A fitted model's guesses for real and hypothetical materials

| formula | space group | case | functional | result |
|---|---|---|---|---|
| Ti4VN5 | C2/m | (021) surface | ML-DFT (r2SCAN) | E$_{surf}$ 1.72 J m⁻² |
| BeTa2F12 | P21 | - | ML-r2SCAN+rVV10 | shear modulus μ 13.0 GPa |